# Values estimated by a neural network for known or invented materials

Compound, Space group, Functional, "Predicted smallest direct band-gap energy Eg,dir [eV]"
Cd4Al6O13, I-43m, ML-DFT-HSE06, 4.1
Rb₃ScBi₂, No. 72, ML-DFT-HSE06, 1.0